ML-HSE gives SnInCoPtIrHf3Sb [P3m1, No. 156] an estimated minimum direct band gap of 1.41 eV.